Formula, Functional, Remark, EWF [eV]
Nb3Ru gate on HfSiO4, ML-r²SCAN, a learned potential made the glass; this method failed a lab check, 4.10